Estimated by a model fitted to DFT

crystal, space group, system, functional, remark, (3+/2+) CTL above the VBM [eV]
wurtzite GaN, P6_3mc, tantalum–vacancy complex (Ta_Ga–V_N), ML-HSE06, shallow levels aren't counted, 1.43